These calculated values have been blurred a little, so none is exact.

For the lowest energy found relative to the nearest pair (charge +2, 5.67 Å apart) of the Si–Si complex (Si_Ga–Si_Ga) in zinc-blende GaAs (F-43m), approximate DFT-r2SCAN yields -0.21 eV.
Density functional theory with approximate DFT-r2SCAN puts the lowest energy found relative to the nearest pair (charge -1, 3.96 Å apart) for the F–Mg complex (F_O–Mg_Zr) in monoclinic ZrO2 at 0.42 eV.
Within the approximate DFT-r2SCAN approximation, the lowest energy found relative to the nearest pair (charge 0, 4.94 Å apart) for the K–Y complex (K_Sn–Y_Sn) in α-SnO (P4/nmm) takes the value about 0.04 eV.
[approximate DFT-r2SCAN] The lowest energy found relative to the nearest pair (charge 0, 4.34 Å apart) for the F–N complex (F_O–N_O) in cubic Sc2O3 is about 0.3 eV.
Note that the approximate DFT-r2SCAN lowest energy found relative to the nearest pair (charge 0, 4.36 Å apart) for a complex of a Sc atom occupying a Si lattice site and a vanadium atom occupying a Si lattice site in 4H-SiC is 0.5 eV.
In the approximate DFT-r2SCAN description of the C–O complex (C_P–O_P) in zinc-blende InP (F-43m), the lowest energy found relative to the nearest pair (charge 0, 5.91 Å apart) is about 0.13 eV.
